Estimates, from a fitted model

Table. ML-estimated band-gap energy [eV].
Zn₀.₈₁Mn₀.₁₉Ga₂Se₄: 2.4
NiHC5O4: 3.3
Sb0.16Bi0.84SeI [Pnma]: 1.3
Sr₂Sb₂Se₀.₁₅S₂.₈₅O₂: 2.2
Na0.7K0.3Nb3Te2S12: 1.5
Ag₂BeSiSe₄: 2.8
SrNaAsS₃: 2.6
Ag₃Er₂CsS₅ [Cmcm, orthorhombic]: 2.4
Zn₀.₅₅S₀.₆Ga₀.₄P₀.₄₅: 2.5
SnPdS₃: 1.6
Hg0.2K2Se6Sn2Zn0.8 [P4/ncc]: 1.8
Pb₀.₉₂Eu₀.₀₈S [Fm3̄m, cubic]: 0.68
Al₂Cu₀.₃Zn₀.₇O₄: 3.6
O₁₇Pt₂S₂Y₆: 3.0
Nd₀.₉Gd₀.₁H₆C₃O₉: 4.5
MnNdSe₃: 0.9